Formula & Symmetry & Method & Bulk modulus [GPa] \\
\hline
V6FeP & Pm-3 & ML-DFT (r2SCAN) & 201 \\
Hg2Be2PtAlSe6 & P-1 & ML-r2SCAN+rVV10 & 52 \\